Surrogate-model predictions

We ran ML-r²SCAN+rVV10 on Im3̄m Na(100) on Pnma Pt₂Ge₃(100) and found that its interface separation energy is 1.4 J m-2.

We ran ML-r²SCAN+rVV10 on W(110) on a rock salt-structured KCl(110) substrate (remark: this method failed a lab check: a work of adhesion's change between two substrates) and found that its work of interfacial separation per unit area is 0.6 J m-2.